Estimated by a model fitted to DFT

ML-predicted hybrid DFT (HSE06) predicts that a Cu–Li defect pair (Cu_i–Li_i) in monoclinic HfO2 has a binding energy (positive if they attract) (Cu_i(+2) + Li_i(+1) → Cu_i–Li_i(+3)) of -0.28 eV. ML-estimated hybrid DFT (HSE06) predicts that Be on Al's site next to Sr on Al's site in alpha-Al2O3 (R-3c) has a binding energy (positive if they attract) (Be_Al(+1) + Sr_Al(0) → Be_Al–Sr_Al(+1)) of 1.67 eV. surrogate hybrid DFT (HSE06) gives a Mn–Sn defect pair (Mn_Al–Sn_Al) in wurtzite AlN (P63mc) a binding energy (positive if they attract) (between neutral defects) of 3.01 eV. ML-predicted hybrid DFT (HSE06) gives an In–La defect pair (In_Zr–La_Zr) in monoclinic ZrO2 a binding energy (positive if they attract) (between neutral defects) of 1.27 eV. estimated hybrid DFT (HSE06) predicts that a Mg–P defect pair (Mg_Mo–P_S) in 2H-MoS2 has a binding energy (positive if they attract) (between neutral defects) of 1.3 eV. ML-predicted hybrid DFT (HSE06) predicts that an As–N defect pair (As_Te–N_Te) in zinc blende ZnTe has a binding energy (positive if they attract) (As_Te(+1) + N_Te(-1) → As_Te–N_Te(0)) of 0.62 eV. estimated hybrid DFT (HSE06) predicts that Re on C's site next to a vacancy of Si in 3C-SiC (F-43m) has a binding energy (positive if they attract) (Fermi level at the conduction band's bottom) of 5.42 eV. surrogate hybrid DFT (HSE06) predicts that a H–Li defect pair (H_i–Li_i) in zinc blende GaP has a binding energy (positive if they attract) (H_i(-1) + Li_i(+1) → H_i–Li_i(0)) of 0.93 eV. estimated hybrid DFT (HSE06) predicts that a Ga–Zr defect pair (Ga_La–Zr_Al) in rhombohedral AlLaO3 (R-3c) has a binding energy (positive if they attract) (Fermi level at mid-gap) of 0.36 eV. surrogate hybrid DFT (HSE06) predicts that Se on O's site next to Si on O's site in rutile SnO2 (P42/mnm) has a binding energy (positive if they attract) (Se_O(0) + Si_O(+6) → Se_O–Si_O(+6)) of 0.79 eV. estimated hybrid DFT (HSE06) predicts that a Te–Cu defect pair (Te_As–Cu_i) in zinc blende AlAs has a binding energy (positive if they attract) (between neutral defects) of 0.96 eV. ML-hybrid DFT (HSE06) gives a C–O defect pair (C_Ge–O_Ge) in Ge-I a binding energy (positive if they attract) (Fermi level at mid-gap) of 0.82 eV.